Estimated by a model fitted to DFT

ML-r²SCAN+rVV10 gives I-4 Zr3Te(110) on Pnma LaScO3(001) (remark: this method failed a lab check: work of separation) a work of separation per unit area of 2.06 J/m².